Machine-learning estimates, not calculations

ML-predicted HSE06 run on zinc-blende GaP, complex of an O atom occupying a P site and a Cl_i interstitial (remark: shallow levels aren't counted) finished: 0/-2 level, VBM-referenced = 2.02 eV
ML-estimated HSE06 run on rhombohedral LaAlO3, Ba_Al-Sc_Al pair finished: fixed-charge binding energy (q = 0) = 0.11 eV
surrogate HSE06 run on c-Si, S_Si-Be_i complex (remark: shallow levels aren't counted) finished: distance of the +1/0 level below the conduction band = 0.4 eV
ML-HSE06 run on β-Si3N4, substitutional Zr on the Si sublattice next to a H atom at an interstitial site (remark: shallow levels aren't counted) finished: transition level for +1/-1 relative to the VBM = 3.01 eV
estimated HSE06 run on BN in F-43m, Se_N-V_B pair finished: binding energy associated with Se_N(+1) + v_B(-1) → Se_N–v_B(0) = 4.84 eV
surrogate HSE06 run on HfZrO4 in Pc, W_Hf-C_i pair, an ordered alloy (remark: shallow levels aren't counted) finished: ε(-5/-6) above the valence band maximum = 5.46 eV
surrogate HSE06 run on α-Ge, Li at an interstitial site paired with an interstitial Na atom at nearest-neighbour distance finished: binding energy (positive if they attract) (Li_i(+1) + Na_i(+1) → Li_i–Na_i(+2)) = -0.2 eV
ML-estimated HSE06 run on α-quartz SiO2 in P3221, Ga in place of one O atom next to S substituting for O finished: binding energy of the complex formed via Ga_O(+3) + S_O(0) → Ga_O–S_O(+3) = 1.47 eV
estimated HSE06 run on quartz-type GeO2, nearest-neighbor pair of substitutional S on the O sublattice and substitutional Be on the Ge sublattice (remark: shallow levels aren't counted) finished: transition level above valence band (+4/+3) = 0.34 eV
surrogate HSE06 run on monoclinic HfO2, Ba on Hf's site next to interstitial C finished: fixed-charge binding energy for Ba_Hf(0) + C_i(+4) → Ba_Hf–C_i(+4) = 0.68 eV
ML-HSE06 run on CaF2 in Fm-3m, complex of Cu substituting for Ca and a vacancy on the F site finished: binding energy, neutral complex from neutral partners = 5.2 eV
estimated HSE06 run on 4H-SiC, substitutional S on the C site with one As atom in place of a host Si atom as its nearest neighbour finished: binding energy (Fermi level at mid-gap) = -1.16 eV
ML-predicted HSE06 run on zinc-blende GaSb in F-43m, Ge occupying one Ga site directly beside the As_Sb substitutional defect finished: binding energy evaluated at mid-gap = -0.04 eV
ML-estimated HSE06 run on C-type Sc2O3, In substituting for Sc and a single Zr atom replacing Sc side by side finished: binding energy (positive if they attract) (In_Sc(0) + Zr_Sc(-1) → In_Sc–Zr_Sc(-1)) = 0.31 eV
ML-estimated HSE06 run on sinoite (Si2N2O), nearest-neighbor pair of a P_O substitution and Ga substituting for N (remark: shallow levels aren't counted) finished: transition level above valence band (+1/0) = 2.28 eV
ML-HSE06 run on ZnS, Pt_i(0), zinc-blende finished: activation energy for migration = 0.87 eV
estimated HSE06 run on diamond, complex of Ge replacing a C atom and a Li atom at an interstitial site finished: complex binding energy with E_F at mid-gap = 0.27 eV
ML-estimated HSE06 run on α-Al2O3 in R-3c, Re_Al-O_i complex (remark: shallow levels aren't counted) finished: (-2/-3) level measured from the valence band maximum = 7.43 eV
estimated HSE06 run on monoclinic ZrO2 in P21/c, Cd-on-Zr substitution with substitutional As on the Zr site as its nearest neighbour (remark: shallow levels aren't counted) finished: location of ε(+2/+1) above the valence band edge = 0.25 eV
estimated r2SCAN run on hafnon, HfSiO4, mobile interstitial Ru in charge state +4 finished: migration barrier = 1.39 eV
surrogate HSE06 run on Y3Al5O12 in Ia-3d, Cr migration by the interstitial mechanism, garnet, charge 0 finished: migration energy = 0.63 eV
ML-r2SCAN run on ZnTe in F-43m, interstitial Sn [0], zinc-blende finished: migration energy = 0.66 eV
estimated HSE06 run on hexagonal La2O3 in P-3m1, substitutional F on the O site as a nearest neighbour of the W_La substitutional defect (remark: shallow levels aren't counted) finished: (-1/-2) level measured from the valence band maximum = 4.65 eV
surrogate HSE06 run on zinc-blende ZnSe, nearest-neighbour configuration of interstitial H and Co at an interstitial site (remark: shallow levels aren't counted) finished: depth of the +2/0 level below the CBM = 1.25 eV
estimated HSE06 run on wurtzite AlN in P63mc, complex of interstitial H and a N interstitial finished: binding energy associated with H_i(+1) + N_i(0) → H_i–N_i(+1) = 1.19 eV
surrogate r2SCAN run on ZnO in P63mc, phosphorus hopping via vacancies, wurtzite, on O's site, paired with a vacancy of O, charge -1 finished: diffusion barrier = 2.83 eV
estimated HSE06 run on zinc-blende GaAs, first-neighbour pair formed by S occupying one As site and F at a site normally held by As (remark: shallow levels aren't counted) finished: depth of the +3/+1 level below the CBM = 1.02 eV
ML-HSE06 run on InGaZnO4 in P2/m, one Zn atom in place of a host O atom as a nearest neighbour of Ta at a site normally held by Ga, an ordered alloy (remark: shallow levels aren't counted) finished: energy of the +1/0 transition above the valence band top = 1.81 eV
ML-predicted r2SCAN run on BeO in P63mc, interstitial molybdenum diffusion, wurtzite, charge +4 finished: migration enthalpy = 2.4 eV
estimated r2SCAN run on TiSi2 in Fddd, vacancy-mediated Hf diffusion, C54, on Si's site, paired with a vacancy of Si finished: migration barrier = 1.72 eV
estimated r2SCAN run on zinc-blende CdTe, Sn(i) with charge +2 finished: long-range migration barrier = 0.87 eV
estimated HSE06 run on SiGe, ordered as zinc blende (the real alloy is random), N replacing a Ge atom paired with substitutional P on the Si sublattice finished: binding energy with the Fermi level at mid-gap = 1 eV